{"formula": "amorphous Ge0.08Si0.07Sb0.85", "xc": "ML-hybrid DFT (HSE06)", "remark": "a learned potential made the glass", "predicted electronic band gap ignoring tail states [eV]": 1.3}